Surrogate-model predictions

Within estimated r²SCAN+rVV10, a hexagonal VB2(10-12)/tetragonal CaHCl(001) stack (remark: this method failed a lab check: work of separation) is found to have an interface separation energy of 0.49 J m⁻².
a hexagonal Cd(10-10)/WC-type MoP(10-11) stack was studied in estimated r²SCAN+rVV10, where its interface separation energy equals 2.25 J m⁻².
a cubic CoGa(110)/L12 ThRh3(100) stack was studied in estimated r²SCAN+rVV10, where its interface separation energy equals 4.07 J m⁻².
Within estimated r²SCAN+rVV10, a cubic HfB12(100)/B2 HoMg(100) stack is found to have an interface separation energy of 4.3 J m⁻².